Within ML-r2SCAN+rVV10 with HSE06 band edges, the LaGa2(10-11)/AgGaS2(103) contact (remark: this method failed a lab check) is found to have a Schottky barrier height for electrons of 0.68 eV.
Within ML-r2SCAN+rVV10 with HSE06 band edges, the BaMoO3(111)/Mg2Sn(111) contact (remark: this method failed a lab check) is found to have a Schottky barrier height for electrons of 0.09 eV.